| Compound | Space group | System | Theory | Energy of formation [eV] |
|---|---|---|---|---|
| LaMoC₂ | Pnma | neutral point defect Va_La, La-rich conditions | ML-r²SCAN | 4.23 |
| MgCTeO₅ | Pbca | neutral point defect Va_Te, Te-rich conditions | ML-r²SCAN | 6.24 |
| NaYSi2O6 | P21/c | neutral O vacancy, O-rich | ML-HSE | 5.82 |
| TaCrAl₂ | P4/mmm | neutral point defect Va_Al, Al-rich conditions | ML-r²SCAN | 2.42 |